According to ML-r²SCAN+rVV10, glassy Ga0.9Zr0.1O1.55 (remark: a learned potential made the glass) has a mean bond length ⟨d⟩ of 1.923 angstrom.
At the ML-r²SCAN+rVV10 level, BaAu2SnS4 (Pban) (at 300 kelvin) shows a four-phonon percentage of the total scattering rate of heat-carrying phonons of 12.3.